# ML estimates for real and hypothetical materials (not calculations)

1. Y2MgZn26In2Rh4 (I4/mmm): ML-DFT (r2SCAN) plasma frequency ω_p 3.62 eV
2. Tm2MnV5Hg10Ru2 (I4/mmm): ML-DFT (r2SCAN) plasma frequency ω_p 2.90 eV
3. Ca2GeW7N3 (Cmce): ML-DFT (r2SCAN) plasma frequency ω_p 2.98 eV
4. Ti2MnSb10As5Pt9 (P2_1): ML-DFT (r2SCAN) plasma frequency ω_p 1.83 eV
5. Ge2Mn3 (P-3m1): ML-r2SCAN, from the Fermi surface average plasma frequency 3.17 eV
6. GeGaAl6 (P4/mmm): ML-DFT (r2SCAN) plasma frequency ω_p 9.87 eV
7. Ca3OsO6 (P-1): ML-DFT (r2SCAN) plasma frequency ω_p 0.42 eV
8. Ni4RuGa5 (I4mm): ML-DFT (r2SCAN) plasma frequency ω_p 4.64 eV